Values estimated by a neural network for known or invented materials (not first-principles results).

With ML-r2SCAN meta-GGA, we obtain for BaSr8Ca4Al10Ni4 (P4/nmm) a visible light transmittance of a 10 nm film of 35 %.